Neural-network predictions for known or invented materials (not calculations)

ML-r²SCAN+rVV10 predicts that Bi(0001) bonded to Ti-terminated Mn5Si3-type Ti5Si3(10−11) (remark: this method failed a lab check) has an ideal work of separation (W_sep) of 1.79 J m⁻².

ML-r²SCAN+rVV10 gives Ca(111) bonded to Sr-terminated cubic perovskite-type SrVO3(001) (remark: this method failed a lab check) an ideal work of separation (W_sep) of 1.30 J m⁻².

ML-r²SCAN with HSE06 band edges predicts that NbIr on Cd2SeTe(001) (remark: this method failed a lab check) has an electron barrier height of 0.09 eV.

ML-r²SCAN+rVV10 with HSE06 band edges predicts that the Se vacancy (V_Se) in Re3KSe4Cl2 (space group #2) (defect formation energy minimized over growth conditions) (remark: further charges may be stable) has a formation energy ΔEf with the Fermi level at the center of the bandgap of 1.70 eV.

ML-r²SCAN gives the (100) surface of Zn4SiSn3Au8Se4S12 (space group Pc) an E_vac − E_VBM of 5.88 eV.

ML-r²SCAN+U and HSE06 gives Li22Cu4O13 (space group C2/m) an optical dielectric constant of 3.22.

ML-r²SCAN predicts that CuZn2 (space group #139) has a resistivity ρ at 300 K of 5.1 uOhm cm.

ML-r²SCAN predicts that the (001) surface of C5H6OS (space group P212121) has an E_vac − E_VBM of 5.28 eV.

ML-r²SCAN gives B and La on each other's sites in LaBO3 (space group R-3c) (charge: 0) a site-exchange energy for two neighboring atoms of 6.87 eV.

ML-r²SCAN+rVV10 with HSE06 band edges predicts that P21/m PbTi3O7(001) on Cmc21 Bi2GeO5(100) has a valence-band offset (PbTi3O7 minus Bi2GeO5) of 0.92 eV.

ML-HSE06+SOC predicts that AlAsP (25% P)/GaAsP (87.5% P) grown on AlP(001) (remark: this method failed a lab check) has a conduction-band offset (GaAs0.125P0.875 minus AlAs0.75P0.25) of 0.51 eV.

ML-r²SCAN predicts that Ti6IrSn2 (space group P-62m) has a plasma energy of 2.24 eV.

ML-r²SCAN+rVV10 with HSE06 band edges gives Pmc21 AlGaN2(010) [wurtzite (10-10)] on Fm-3m Li3Sb(100) a valence-band offset (AlGaN2 minus Li3Sb) of -2.57 eV.

ML-r²SCAN with HSE06's shift gives amorphous Ni51Zn49 oxide (remark: a learned potential made the glass; this method failed a lab check) a predicted E_Tauc of 2.80 eV.

ML-r²SCAN predicts that a dilute Sn dopant in Ir (space group #225) has an enthalpy of dissolution of the solute from its elemental form of 0.57 eV.

ML-r²SCAN+rVV10 predicts that bilayer NbO2I (remark: this method failed a lab check) has an interfacial work of separation of 0.267 J m⁻².